Estimates for ideal, clean interfaces

When Be (0001) on anti-rutile-structured Ti2N (111) is calculated with ML-predicted r²SCAN+rVV10 (remark: this method has passed no lab check, and failed one on pairs that react), the ideal work of separation (W_sep) is 2.92 J/m^2.